Machine-learning estimates for possibly hypothetical materials (not first-principles results)

We ran an ML model of the study of a defect (r2SCAN, against HSE06's band edges, with one trapped carrier's self-interaction removed) on N on S's site in MgS (P63/mmc) (remark: further charges may be stable) and found that its defect formation energy E_f (E_F at midgap, most favorable chemical potentials) is 1.3 eV.